Surrogate-model predictions

- ThRh₃(100) (Pm3̄m) deposited on Pb(110) (Fm3̄m): ML-estimated r2SCAN+rVV10 work of separation 3.21 J/m²
- FePt(100) (P4/mmm) deposited on GaP(110) (F4̄3m): ML-estimated r2SCAN+rVV10 (remark: this method failed a lab check: work of separation) work of separation 2.59 J/m²
- MgSc₂S₄(100) (Fd3̄m) deposited on ZnTiO₃(101̄4) (R3̄): ML-estimated r2SCAN+rVV10 work of separation 1.34 J/m²
- Fd-3m CoCr2O4(100) on Pbam PbZrO3(001): ML-estimated r2SCAN+rVV10 work of separation 2.04 J/m²
- C2/m TaSb2(10-1) on P-31m Ta2N(0001): ML-estimated r2SCAN+rVV10 work of separation 2.65 J/m²
- PrCd(111) (Pm3̄m) deposited on Rh(111) (Fm3̄m): ML-estimated r2SCAN+rVV10 work of separation 3.77 J/m²
- P63/mmc MoS2(0001) on R-3c Ga2O3(0001): ML-estimated r2SCAN+rVV10 work of separation 0.44 J/m²
- Ba(110)/V-terminated A15-type V₃Si(001) interface: ML-estimated r2SCAN+rVV10 (remark: this method has passed no lab check, and failed one on pairs that react) work of separation 1.81 J/m²
- Sc(0001)/SiO₂(110) (rutile type) interface: ML-estimated r2SCAN+rVV10 (remark: this method failed a lab check: a work of adhesion's change between two substrates) work of separation 2.63 J/m²
- AgCu₂PS₄(010) (Pmn2₁) deposited on CaH₂(011) (Pnma): ML-estimated r2SCAN+rVV10 work of separation 1.02 J/m²
- P4/mcc NbTe4(110) on Pm-3m TiRe(110): ML-estimated r2SCAN+rVV10 work of separation 2.58 J/m²
- Ti₂N(110) (P4₂/mnm) deposited on NbAs₂(001) (C2/m): ML-estimated r2SCAN+rVV10 work of separation 4.48 J/m²